Machine-learning estimates, not calculations

[ML-predicted HSE06] 4H-SiC in P63mc, B on Si's site next to F on C's site: binding energy (positive if they attract) (Fermi level at the valence band's top) = 2.84 eV
[estimated HSE06] theta-alumina in No. 12, Re(Al)–Mn(Al) complex: binding energy (positive if they attract) (Mn_Al(0) + Re_Al(+1) → Mn_Al–Re_Al(+1)) = 0.55 eV
[ML-predicted HSE06] diamond (carbon), Cu(i)–Be(i) complex: binding energy (positive if they attract) (Be_i(+1) + Cu_i(0) → Be_i–Cu_i(+1)) = 1.41 eV
[ML-predicted HSE06] molybdenite (molybdenum disulfide) in No. 194, V(Mo)–Li(Mo) complex: binding energy (positive if they attract) (Li_Mo(0) + v_Mo(-1) → Li_Mo–v_Mo(-1)) = 2.14 eV